Estimated by a model fitted to DFT

| Formula | System | Theory | Binding energy of the complex formed via I_O(+1) + Re_Al(-1) → I_O–Re_Al(0) [eV] |
|---|---|---|---|
| θ-Al2O3 | I_O-Re_Al pair | ML-HSE06 | 1.41 |